ML-r2SCAN meta-GGA predicts that gold in ruthenium at 400 K has a Gibbs free energy of grain boundary segregation of -0.73 eV.

ML-r2SCAN meta-GGA predicts that CuZr on amorphous Al2O3 (remark: a learned potential made the glass; this method failed a lab check) has an effective work function (EWF) of 3.73 eV.

ML-r2SCAN+rVV10 gives BeAlAsTe (Pmn2_1) a conduction-band effective mass of 0.38 m₀.

ML-r2SCAN+rVV10 gives amorphous HfO2–Ta2O5–SiO2 (50.9 mol% HfO2, 18.3 mol% Ta2O5, 30.8 mol% SiO2) (remark: a learned potential made the glass) a material density of 6.85 g/cc.